Estimated by a model fitted to DFT

ML-r2SCAN+rVV10 predicts that I4/mmm NbPd3(112) on R-3m Bi4Se3(0001) has a work per unit area to separate the interface into two free surfaces of 1.41 J/m^2.

ML-r2SCAN+rVV10 predicts that a W(100) (Im-3m)/ScGe(111) (Cmcm) junction has a work per unit area to separate the interface into two free surfaces of 3.77 J/m^2.

ML-r2SCAN+rVV10 predicts that a WP2(010) (Cmc21)/PdCu3(100) (Pm-3m) junction has a work per unit area to separate the interface into two free surfaces of 2.41 J/m^2.

ML-r2SCAN+rVV10 gives F-43m VFeSb(110) on R3m MoS2(0001) a work per unit area to separate the interface into two free surfaces of 0.81 J/m^2.

ML-r2SCAN+rVV10 gives a ZrSi2(010) (Cmcm)/Ba2ZrS4(001) (I4/mmm) junction (remark: this method failed a lab check: work of separation) a work per unit area to separate the interface into two free surfaces of 1.41 J/m^2.

ML-r2SCAN+rVV10 predicts that a Gd3GaO6(110) (Cmc21)/K2PtS2(001) (Immm) junction has a work per unit area to separate the interface into two free surfaces of 0.91 J/m^2.

ML-r2SCAN+rVV10 gives a Nb3Ge(110) (Pm-3n)/InGaSb2(100) (P-4m2) [zincblende (110)] junction (remark: this method failed a lab check: work of separation) a work per unit area to separate the interface into two free surfaces of 3.02 J/m^2.

ML-r2SCAN+rVV10 gives Fd-3m ScNi2(100) on Fm-3m LuS(100) a work per unit area to separate the interface into two free surfaces of 2.05 J/m^2.